Neural-network predictions for real and hypothetical materials:

ML-r2SCAN+rVV10 with HSE06 band edges gives 1L SnS on a Ni(111) electrode (remark: this method failed a lab check) a Schottky barrier to the conduction band of 0.77 eV.
ML-r2SCAN with HSE06 band edges predicts that an oxygen-on-magnesium antisite (O_{Mg}) in Zn2Al2Ti7Mg14O33 [P-1, triclinic] (in the growth that favours it most) (remark: further charges may be stable) has a defect formation energy at mid-gap of 3.68 eV.
ML-HSE predicts that Rh2Si2Se [Pbcn, orthorhombic] has a predicted electronic band gap of 0.17 eV.
ML-r²SCAN gives the LaSi–6H-SiC(0001) interface an areal energy density of the interface of 1.82 J/m^2.
ML-r²SCAN gives a neutral B vacancy in Sr3Rh4B4C3 [Cmcm] (B-rich) a formation energy E_f of 2.50 eV.
ML-r2SCAN+rVV10 with HSE06 band edges predicts that Mo(110) on top of LaGaO3(010) has a Schottky barrier to the conduction band of 2.11 eV.
ML-RPBE gives a (131) slab of CaGe2S5 [Cmce, orthorhombic] a hydrogen adsorption energy calculated with the RPBE functional of 0.26 eV.
ML-r²SCAN predicts that Rh9MnTi2 [P4/mmm, tetragonal] has a rigidity modulus of 127 GPa.
ML-r2SCAN+rVV10 predicts that rhombohedral Bi(01-12) covered by orthorhombic Pd3Te2(010) (remark: this method failed a lab check) has an ideal work of separation of 1.15 J/m^2.
ML-r2SCAN+rVV10 predicts that C3H6Br7NaO2 [C2/m, monoclinic] has an electron effective mass of 1.65 mₑ.
ML-r2SCAN with HSE06 band edges predicts that a vacant oxygen site (Va_{O}) in CaKBO3 [C2/c, monoclinic] (remark: further charges may be stable) has an E(1+/0) - E_VBM of 3.24 eV.
ML-r²SCAN gives a (10-1) slab of CuAgF5 [C2/c, monoclinic] an E_vac − E_VBM of 8.58 eV.
ML-r2SCAN+rVV10 gives C23H28As2O5 [C2] a hole effective mass of 12.1 mₑ.
ML-r2SCAN, quasi-harmonic to first order gives AlTi2C3 [P4/nmm, tetragonal] a mean linear thermal expansion coefficient at room temperature from r2SCAN of 7.2 ppm/°C.
ML-GGA-PBEsol predicts that TeSi2 [I4/mmm] has a formation energy per atom of 0.17 eV/atom.
ML-r²SCAN gives Zn6Ca2Si [P-3m1, trigonal] an unscreened plasma frequency of 4.96 eV.